ML-r2SCAN gives Hf₄Ni₂S in C2/m a predicted energy gap of 0.00 eV. ML-r2SCAN+U predicts that WLa2O6 in P321 has a predicted energy gap of 3.73 eV.